Estimated by a model fitted to DFT

Crystal & Method & Remark & Result \\
\hline
Pm-3m ZrRh3(111)/Fm-3m AcH2(111) stack & estimated r2SCAN+rVV10 & - & work per unit area to separate the interface into two free surfaces 2.58 J m-2 \\
I4_1/amd WB(001)/P4_2/mnm FeGa3(101) stack & estimated r2SCAN+rVV10 & this method failed a lab check: work of separation & work per unit area to separate the interface into two free surfaces 3.24 J m-2 \\
P-31c Ti3O(0001)/I4/mmm NbGa3(001) stack & estimated r2SCAN+rVV10 & - & work per unit area to separate the interface into two free surfaces 4.2 J m-2 \\
P-3m1 MgBe2N2(0001)/P6_3/mmc MoTe2(0001) stack & estimated r2SCAN+rVV10 & - & work per unit area to separate the interface into two free surfaces 0.35 J m-2 \\
Fm-3m Cu(100)/Pm-3m YAg(110) stack & estimated r2SCAN+rVV10 & - & work per unit area to separate the interface into two free surfaces 2.84 J m-2 \\
P6_3/mmc Zn(0001)/Cmcm TaB(111) stack & estimated r2SCAN+rVV10 & - & work per unit area to separate the interface into two free surfaces 2.74 J m-2 \\
P6_3/mmc Ta3AlC2(0001)/P6_3/mcm Zr5Al3C(0001) stack & estimated r2SCAN+rVV10 & - & work per unit area to separate the interface into two free surfaces 4.4 J m-2 \\
Pm-3m RuAl(100)/Im-3m V(100) stack & estimated r2SCAN+rVV10 & - & work per unit area to separate the interface into two free surfaces 8.51 J m-2 \\
I4/mmm Pa(110)/F-43m BAs(110) stack & estimated r2SCAN+rVV10 & this method failed a lab check: work of separation & work per unit area to separate the interface into two free surfaces 3.2 J m-2 \\
Fm-3m MgO(100) on Fm-3m LaP(100) & estimated r2SCAN+rVV10 & - & work per unit area to separate the interface into two free surfaces 0.57 J m-2 \\
Pm-3m TiIr3(100)/P6_3/mmc Pm(0001) stack & estimated r2SCAN+rVV10 & - & work per unit area to separate the interface into two free surfaces 4.19 J m-2 \\
Pm-3n W(100)/P4_2/mnm TaO2(100) stack & estimated r2SCAN+rVV10 & - & work per unit area to separate the interface into two free surfaces 2.69 J m-2 \\
Pm-3m YbHg(111)/P-3m1 CaMg2As2(10-11) stack & estimated r2SCAN+rVV10 & this method failed a lab check: work of separation & work per unit area to separate the interface into two free surfaces 1.07 J m-2 \\
R-3m RbHoS2(10-14)/Fm-3m SnTe(111) stack & estimated r2SCAN+rVV10 & - & work per unit area to separate the interface into two free surfaces 0.45 J m-2 \\
Fddd TiGe2(111)/Pnma GeSe(100) stack & estimated r2SCAN+rVV10 & this method failed a lab check: work of separation & work per unit area to separate the interface into two free surfaces 0.48 J m-2 \\
Ti-ended 312 MAX-structured Ti3AlC2(0001)–Sb(0001) interface & estimated r2SCAN+rVV10 & this method has passed no lab check, and failed one on pairs that react & reversible work per unit area to separate the interface into two free surfaces 2.22 J m-2 \\